Ti7Mn(0001) surface (space group P-6m2)
functional: ML-r²SCAN
workfunction: 4.36 eV

crystalline Nb3YN4 on top of Al2O3, with 2 O/nm² at the interface
functional: ML-r²SCAN
remark: a learned potential made the glass; this method failed a lab check
effective work function (EWF): 4.24 eV

amorphous Hf61Ge21Ta18 oxide
functional: ML-r²SCAN
remark: a learned potential made the glass
ε(0): 15.9

interface between Mg2Sc2O5 and 1L-MoTe2
functional: ML-r²SCAN with hybrid band edges
remark: a learned potential made the glass; this method failed a lab check
electron tunneling barrier: 2.64 eV

InTa3N6 (space group Pmm2)
functional: ML-r²SCANh
enthalpy of formation: -0.88 eV atom⁻¹

Li4Bi4PdPt3 (space group I4/mmm), (001) surface
functional: ML-r²SCAN
workfunction: 3.86 eV

Sc7MoN8 (space group P-6m2)
functional: ML-r²SCAN
G: 162 GPa

Cd3ZnS4 (space group P-43m), Cd vacancy, in the growth that favours it most
functional: ML-r²SCAN with HSE06 band edges
remark: further charges may be stable
E_form (EF at midgap): 2.06 eV

ZnMg15O16 (space group Cmmm)
functional: ML-r²SCAN, quasi-harmonic to first order
αV/3 at room temperature (r2SCAN): 10.7 ppm/K

Y2CuO4(111) surface (space group Fd-3m)
functional: ML-r²SCAN
E_vac − E_VBM: 4.43 eV

NbRh5Pt6(001) surface (space group Immm)
functional: ML-r²SCAN
workfunction: 5.17 eV

K3LiZrTlF11 (space group C2/c)
functional: ML-HSE06
estimated bandgap energy: 6.05 eV

TlSmSe2 (space group R-3m)
functional: ML-HSE06
remark: 4f levels left out
estimated bandgap energy: 1.72 eV

Cu3Au(111)/ZnWO4(010) stack
functional: ML-r²SCAN+rVV10 with HSE06 band edges
φBn: 0.77 eV

amorphous Co53Si36P11 oxide
functional: ML-r²SCAN+rVV10
remark: a learned potential made the glass
volumetric mass density: 3.46 g cm⁻³

interface between TiZn3 and ZnSe(001)
functional: ML-r²SCAN
interfacial energy γ: 0.48 J m-2

Sc6IrP2 (space group P-62m), (10-10) surface
functional: ML-r²SCAN
workfunction: 3.15 eV

1L-PtTe2 contacted by VSe2
functional: ML-r²SCAN+rVV10
unrelaxed W_sep: 0.32 J m-2

WZn on amorphous ZrO2
functional: ML-r²SCAN
remark: a learned potential made the glass; this method failed a lab check
effective work function (EWF): 3.95 eV

interface of Cd0.25Zn0.75O with Al0.5Ga0.5N, coherently strained to (0001)-oriented Al0.625Ga0.375N
functional: ML-HSE06+SOC
remark: this method failed a lab check
conduction-band edge of Al0.5Ga0.5N above that of Cd0.25Zn0.75O: 1.55 eV

interface of Al0.125Ga0.875Sb with Al0.5Ga0.5As0.25Sb0.75, coherently strained to (001)-oriented InP
functional: ML-HSE06+SOC
remark: this method failed a lab check
conduction-band edge of Al0.5Ga0.5As0.25Sb0.75 above that of Al0.125Ga0.875Sb: 0.08 eV

SnGeSi2 (space group I-42d), T = 300 K
functional: ML-r²SCAN
isotopically pure κph: 70 W m⁻¹ K⁻¹

amorphous germanium-silicon-oxygen (33 at.% Ge, 34 at.% Si and 33 at.% O)
functional: ML-r²SCAN
remark: a learned potential made the glass
ε(0): 12.1

Ta(110)/SrN2O6(110) Schottky contact, coincidence cell 2
functional: ML-r²SCAN+rVV10 with HSE06 band edges
remark: this method failed a lab check
φBn: 1.06 eV